Estimates for ideal, clean interfaces

Within surrogate r2SCAN+rVV10, tetragonal Sn (100) covered by cubic ErSb (100) is found to have an interfacial work of separation of 0.98 J m-2.

Within surrogate r2SCAN+rVV10, the K (110)/GaPO4 (01−12) (berlinite structure) interface (remark: this method failed a lab check: a work of adhesion's change between two substrates) is found to have an interfacial work of separation of 1.57 J m-2.

Within surrogate r2SCAN+rVV10, the Cu (001)/LaOCl (001) (matlockite structure) interface (remark: this method failed a lab check: a work of adhesion's change between two substrates) is found to have an interfacial work of separation of 0.53 J m-2.

SiO2 (100) (I-42d) covered by β-PbF2 (110) was studied in surrogate r2SCAN+rVV10, where its interfacial work of separation equals 1.88 J m-2.